Machine-learning estimates, not calculations

estimated r2SCAN+rVV10 gives the FeNi(001)/Ta₂AlC(0001) interface a work of separation of 4.9 J/m².

estimated r2SCAN+rVV10 predicts that the MgCN₂(011̄2)/Ba₂ZrS₄(001) interface has a work of separation of 0.7 J/m².

estimated r2SCAN+rVV10 predicts that the MoB(001)/GdInO₃(101̄0) interface (remark: this method failed a lab check: work of separation) has a work of separation of 1.7 J/m².

estimated r2SCAN+rVV10 gives Nb(110) on top of corundum-structured In₂O₃(112̄0) (remark: this method failed a lab check: a work of adhesion's change between two substrates) a work of separation of 3.6 J/m².

estimated r2SCAN+rVV10 predicts that Ag(001) on Pd-ended PdCoO2(0001) (delafossite structure) (remark: this method has passed no lab check, and failed one on pairs that react) has a work of separation of 3.2 J/m².

estimated r2SCAN+rVV10 predicts that the Pt(100)/CoSi₂(111) interface has a work of separation of 4.5 J/m².

estimated r2SCAN+rVV10 predicts that the rhombohedral CuAlO₂(011̄2)/SrSnO₃(010) interface has a work of separation of 2 J/m².

estimated r2SCAN+rVV10 predicts that the PtTe(0001)/Cs₂HgO₂(101) interface (remark: this method failed a lab check: work of separation) has a work of separation of 0.3 J/m².

estimated r2SCAN+rVV10 gives Fd-3m YPt2(111) on Fd-3m LaPt2(111) a work of separation of 3.8 J/m².

estimated r2SCAN+rVV10 gives the TiSi₂(010) (Cmcm)/Bi₂Al₄O₉(001) interface (remark: this method failed a lab check: work of separation) a work of separation of 1.3 J/m².

estimated r2SCAN+rVV10 predicts that the CoSi(111)/NbTe₂(201̄) interface has a work of separation of 2 J/m².

estimated r2SCAN+rVV10 gives the HfSi(001)/Ta₅Si₃(110) interface a work of separation of 4.2 J/m².

estimated r2SCAN+rVV10 predicts that the SrIn₂P₂(0001)/V₂MoO₈(010) interface has a work of separation of 1.8 J/m².

estimated r2SCAN+rVV10 gives the Hf(0001)/CrB₄(100) interface a work of separation of 5.9 J/m².

estimated r2SCAN+rVV10 predicts that P4/mmm CoPt(101) on Pm-3m TlCl(110) (remark: this method failed a lab check: work of separation) has a work of separation of 0.8 J/m².

estimated r2SCAN+rVV10 gives the Pd₇Se₄(010)/CaCd₂As₂(101̄1) interface (remark: this method failed a lab check: work of separation) a work of separation of 1.3 J/m².